Crystal	Symmetry	Theory	Remark	Highest optical phonon frequency at Γ [cm-1]
BaNbFeNiS3O3	R3, No. 146	ML-PBEsol+U	without LO-TO splitting	746
disodium acetylide	R-3c, No. 167	ML-r²SCANh	without LO-TO splitting	1904
ordered Cs0.25K0.25Na0.5Li3SiO4	I4/m, No. 87	ML-r2SCAN meta-GGA	without LO-TO splitting	967
NaLi3Ca4As4	P21/c	ML-r²SCAN+rVV10	without LO-TO splitting	381
Ba2In3Ga	Cm	ML-r2SCAN meta-GGA	without LO-TO splitting	160
Cd4OF6	P4_2/nmc, No. 137	ML-r2SCAN meta-GGA	without LO-TO splitting	501
Sr8MgZn2Ge2S7	I4_1/amd, No. 141	ML-r2SCAN meta-GGA	without LO-TO splitting	325
Fr2Mg2(SO4)3	P2_13, No. 198	ML-HSE06 hybrid DFT	without LO-TO splitting	1241
SrZnS2 (strontium zinc sulfide)	P3_121, No. 152	ML-r2SCAN meta-GGA	without LO-TO splitting	365
HgSn3Se7 (mercury tin selenide)	R-3, No. 148	ML-r²SCAN+rVV10	without LO-TO splitting	236
Ba2ZrSe2S2	I4/mmm, No. 139	ML-r²SCAN+rVV10	without LO-TO splitting	347
FeGaO3	P21/m	ML-r²SCAN+U	without LO-TO splitting	752
Ba5Si8O21	C2/c, No. 15	ML-r²SCAN0	without LO-TO splitting	1196
AgAsSe3	C2, No. 5	ML-r2SCAN meta-GGA	without LO-TO splitting	272
KCrP2S7	C2, No. 5	ML-r2SCAN meta-GGA	without LO-TO splitting	606
YHTe	P-6m2, No. 187	ML-r2SCAN meta-GGA	without LO-TO splitting	996
ordered MgTe0.75Se0.25	P-4m2, No. 115	ML-r2SCAN meta-GGA	without LO-TO splitting	294
WO(P2O7)	P21/c	ML-r2SCAN meta-GGA	without LO-TO splitting	1335
MgCdBe2S4	Pc	ML-r²SCAN+rVV10	without LO-TO splitting	555
Y3CoSi4 (yttrium cobalt silicide)	P-62c, No. 190	ML-r2SCAN meta-GGA	without LO-TO splitting	411
La6MnGaAu4	F-43m	ML-r2SCAN meta-GGA	without LO-TO splitting	137
Ba2Ag10S5F4	P1, No. 1	ML-r2SCAN meta-GGA	without LO-TO splitting	337
CuYSeS	C2/m, No. 12	ML-r2SCAN meta-GGA	without LO-TO splitting	302
YVO4	P-62m	ML-HSE06 hybrid DFT	without LO-TO splitting	952